Machine-learning estimates, not calculations

- hexagonal La2O3 (P-3m1), nearest-neighbor pair of a S_O substitution and Be replacing a La atom: ML-predicted HSE06 (remark: shallow levels aren't counted) transition level above valence band (+3/+1) 2.04 eV
- diamond cubic Si, one Cl atom in an interstitial position with Pd at a site normally held by Si as its nearest neighbour: ML-estimated HSE06 defect-pair binding energy for Pd_Si(-1) + Cl_i(+1) → Pd_Si–Cl_i(0) 1.25 eV
- wurtzite AlN, Ti-on-Al substitution next to the Sn_Al substitutional defect: ML-HSE06 (remark: shallow levels aren't counted) transition level above valence band (+2/+1) 2.94 eV
- 2H-MoS2 (P63/mmc), C substituting for S next to a Si_Mo substitution: ML-estimated HSE06 pair binding energy at total charge 0 0.81 eV